Surrogate-model predictions for materials that may not exist (not simulated directly)

When TiPd$_3$Al [Cmcm] is calculated with ML-r2SCAN, the 44 component of the elastic stiffness tensor in Voigt notation is 57.9 GPa.

We ran ML-r2SCAN on Mg$_3$SrCr$_8$S$_{16}$ [P$\bar{1}$] and found that its 44 component of the elastic stiffness tensor in Voigt notation is 34.4 GPa.

When Ba$_2$Mn(OH)$_6$ [P2$_1$/c] is calculated with ML-r2SCAN+U, the 44 component of the elastic stiffness tensor in Voigt notation is 23.1 GPa.

We ran ML-r2SCAN on HfCoAg [P$\bar{6}$2m] and found that its 44 component of the elastic stiffness tensor in Voigt notation is 67.3 GPa.

We ran ML-r2SCAN+U on Ni$_2$FeAlO$_5$ [P2$_1$/m] and found that its 44 component of the elastic stiffness tensor in Voigt notation is 89.1 GPa.

When La$_6$Y$_{10}$Co$_3$N$_{17}$ [Pc] is calculated with ML-r2SCAN, the 44 component of the elastic stiffness tensor in Voigt notation is 81.0 GPa.

We ran ML-r2SCAN on Ti2NbAl [P4/mmm] and found that its 44 component of the elastic stiffness tensor in Voigt notation is 75.9 GPa.

We ran ML-r2SCAN+rVV10 on C$_{17}$H$_{15}$BrO$_4$ [P$\bar{1}$] and found that its 44 component of the elastic stiffness tensor in Voigt notation is 6.1 GPa.

When Ce$_2$SnO$_2$ [P1] is calculated with ML-r2SCAN, the 44 component of the elastic stiffness tensor in Voigt notation is 32.5 GPa.

We ran ML-r2SCAN on YAlIn$_5$ [P4/mmm] and found that its 44 component of the elastic stiffness tensor in Voigt notation is 14.6 GPa.

When Ti$_5$Co$_4$Pd [P4/mmm] is calculated with ML-r2SCAN, the 44 component of the elastic stiffness tensor in Voigt notation is 77.1 GPa.

When NiZn$_{15}$ [P$\bar{6}$m2] is calculated with ML-r2SCAN, the 44 component of the elastic stiffness tensor in Voigt notation is 47.1 GPa.

When LaCuBi [P6$_3$/mmc] is calculated with ML-r2SCAN, the 44 component of the elastic stiffness tensor in Voigt notation is 45.2 GPa.

When LaZn4GaIr2Au7 [P42/mmc] is calculated with ML-r2SCAN, the 44 component of the elastic stiffness tensor in Voigt notation is 36.9 GPa.

When Cu$_5$In$_2$F$_{12}$ [C2/m] is calculated with ML-r2SCAN, the 44 component of the elastic stiffness tensor in Voigt notation is 10.9 GPa.

When Ta$_3$NbO$_6$ [P6$_3$22] is calculated with ML-r2SCAN, the 44 component of the elastic stiffness tensor in Voigt notation is 113.8 GPa.

When La9Y2Ca [P4/mmm] is calculated with ML-r2SCAN, the 44 component of the elastic stiffness tensor in Voigt notation is 25.4 GPa.

When La19Ge4Rh2Au2 [I4/mmm] is calculated with ML-r2SCAN, the 44 component of the elastic stiffness tensor in Voigt notation is 18.4 GPa.

We ran ML-r2SCAN on InNF [P2$_1$/c] and found that its 44 component of the elastic stiffness tensor in Voigt notation is 11.0 GPa.

When Ti$_5$ReGe$_3$C [P2$_1$/m] is calculated with ML-r2SCAN, the 44 component of the elastic stiffness tensor in Voigt notation is 100.3 GPa.

When Sm$_2$Mn$_2$N$_3$ [C2/m] is calculated with ML-r2SCAN, the 44 component of the elastic stiffness tensor in Voigt notation is 95.8 GPa.

We ran ML-r2SCAN on CsSi9H14 [P-1] and found that its 44 component of the elastic stiffness tensor in Voigt notation is 4.6 GPa.

When La$_3$Cu$_4$Sn$_2$Si$_2$ [Immm] is calculated with ML-r2SCAN, the 44 component of the elastic stiffness tensor in Voigt notation is 50.9 GPa.

When V$_2$Ni$_{13}$ [P$\bar{1}$] is calculated with ML-r2SCAN, the 44 component of the elastic stiffness tensor in Voigt notation is 123.1 GPa.